Estimated by a model fitted to DFT

Q: What does surrogate r2SCAN+rVV10 give for a SrH2 (001)/cubic ZnS (110) stack?
A: The interfacial work of separation is 0.7 J m⁻².

Q: What does surrogate r2SCAN+rVV10 give for a cubic GeTe (110)/KNdS2 (10-14) stack?
A: The interfacial work of separation is 0.4 J m⁻².